Values estimated by a neural network for materials that may not exist

Mg₃In₂B₂ in P4̄m2; ML-DFT (r2SCAN); plasma frequency: 6.13 eV
K₃RbMgCl₆ in P1̄; ML-r²SCAN+rVV10; hole mass: 8.6 m_e
In₃O₃N in P6₃/m; ML-r²SCAN, quasi-harmonic to first order; mean linear thermal expansion at 300 K by r2SCAN: 3.7 10⁻⁶/K
amorphous Si59Al41 oxynitride with 52% N; ML-r²SCAN with HSE06's shift (remark: a learned potential made the glass; this method failed a lab check); estimated Tauc gap: 5.05 eV